Surrogate-model predictions

Crystal & Space group & System & Theory & Remark & Result \\
\hline
MgO & Fm-3m & Al on Mg's site next to interstitial F & surrogate hybrid DFT (HSE06) & shallow levels aren't counted & Ec − ε(+2/+1) 6.31 eV \\
α-quartz silicon dioxide & - & interstitial vanadium atom complexed with a Ga substitutional on Si & estimated hybrid DFT (HSE06) & shallow levels aren't counted & Ec − ε(0/-1) 1.2 eV \\
Si (elemental silicon) & - & substitutional Ba complexed with substitutional Al & ML-hybrid DFT (HSE06) & shallow levels aren't counted & ε(+1/0) − Ev 0.54 eV \\
GaAs (gallium(III) arsenide) & - & interstitial vanadium atom complexed with a F substitutional on As & ML-hybrid DFT (HSE06) & - & complex binding energy ((F_As–vanadium_i) (q = +2) from F_As (q = +1) + vanadium_i (q = +1), positive = bound) 0.59 eV \\
ZrO2 & P42/nmc & Ti migration by the interstitial mechanism, tetragonal, charge +2 & ML-estimated DFT (r2SCAN) & - & migration barrier 2.24 eV \\
bixbyite indium sesquioxide & - & Be substitutional on In complexed with an Al substitutional on In & estimated hybrid DFT (HSE06) & shallow levels aren't counted & ε(0/-1) − Ev 1.33 eV \\
ordered Hf0.5Zr0.5O2 & Pc & Lu substitutional on Hf complexed with a Li substitutional on Hf, chemically ordered alloy & ML-predicted hybrid DFT (HSE06) & shallow levels aren't counted & Ec − ε(-2/-4) 3.67 eV \\
sapphire (aluminium oxide) & - & W substitutional on Al complexed with an I substitutional on O & estimated hybrid DFT (HSE06) & - & complex binding energy (neutral defects, positive = bound) 2.6 eV \\
rutile germanium oxide & P4_2/mnm & germanium divacancy & ML-hybrid DFT (HSE06) & - & complex binding energy (Fermi level at the valence band maximum, positive = bound) 1.62 eV \\
hexagonal lanthanum(III) oxide & P-3m1 & N substitutional on O complexed with a Mg substitutional on La & ML-hybrid DFT (HSE06) & - & complex binding energy (neutral defects, positive = bound) 1.66 eV \\
2H-molybdenum(IV) sulfide & P6_3/mmc & vacancy on the S sublattice complexed with an Al substitutional on Mo & surrogate hybrid DFT (HSE06) & shallow levels aren't counted & ε(-2/-3) − Ev 1.22 eV \\
zinc blende ZnS & - & vacancy on the S sublattice complexed with an Y substitutional on Zn & ML-hybrid DFT (HSE06) & - & complex binding energy ((Y_Zn–V_S) (q = +3) from Y_Zn (q = +1) + V_S (q = +2), positive = bound) -0.59 eV \\